# ML estimates for materials that may not exist (not calculations)

With ML-r2SCAN, we obtain for rhombohedral Ge$_6$O$_{19}$RaSi$_2$Ti (R3, rhombohedral) a predicted energy band gap of 4.0 eV.